| Formula | Symmetry | Functional | States at Fermi level with spin-orbit coupling [per eV per atom] |
|---|---|---|---|
| La2Rh8Sb | Amm2 | ML-r2SCAN | 0.84 |
| AuIr5Y8 | I-4 | ML-r2SCAN | 0.396 |